C3 Ga3 N5 Na2 Si4 [Pmc2₁, No. 26] by ML-r2SCAN meta-GGA → total (electronic + ionic) dielectric constant 10.1
SrCN2 [R-3m] by ML-r2SCAN meta-GGA → total (electronic + ionic) dielectric constant 7.3
Ta3NbAlGa3Sn4O24 [P2/c] by ML-r2SCAN meta-GGA → total (electronic + ionic) dielectric constant 22.3
Li1 S3 Sn2 Tl1 [P6₃mc, No. 186] by ML-r2SCANh → total (electronic + ionic) dielectric constant 36.5
Cl1 H1 O1 Sr1 [P6₃mc, No. 186] by ML-r2SCAN meta-GGA → total (electronic + ionic) dielectric constant 6.6
In1 P1 Te1 Zn1 [Pmn2₁, No. 31] by ML-r2SCAN meta-GGA → total (electronic + ionic) dielectric constant 11.8
Ag1 K1 O2 Rb2 [Pnnm, No. 58] by ML-r2SCANh → total (electronic + ionic) dielectric constant 7.7
La5 O12 V2 [C2, No. 5] by ML-r2SCAN+U and HSE06 → total (electronic + ionic) dielectric constant 21.3